Rough figures, taken from calculations and perturbed at random

formula, case, method, remark, result
m-HfO₂, (Liᵢ–Ca(Hf)) defect complex, approximate DFT-HSE06, the host may rearrange around Ca_Hf–Li_i(+1), (+/−) CTL above the VBM 0.65 eV
sapphire (Al₂O₃), (C(O)–C(O)) defect complex, approximate DFT-HSE06, C_O–C_O(-4) may not be converged; a level of C_O–C_O may be missing, (2−/4−) CTL above the VBM 6.41 eV
ZnO, (V(Zn)–Na(Zn)) defect complex, approximate DFT-HSE06, the host may rearrange around Na_Zn–v_Zn(0), (0/2−) CTL above the VBM 1.22 eV
GaN, (Fᵢ–B(Ga)) defect complex, approximate DFT-HSE06, B_Ga–F_i(+1) can rearrange into a lower defect; B_Ga–F_i can rearrange into a lower defect; the host may rearrange around B_Ga–F_i(+1), (+/0) CTL above the VBM 0.95 eV